RbLiCd2As2O9 [C2/m], at 300 K by ML-r2SCAN => isotopically pure κ_ph 1.07 W/m·K
Au2BaSiS4 [I222, orthorhombic] by ML-r2SCAN+U+rVV10 (remark: without LO-TO splitting) => highest-frequency Γ mode without LO–TO splitting 494 cm^-1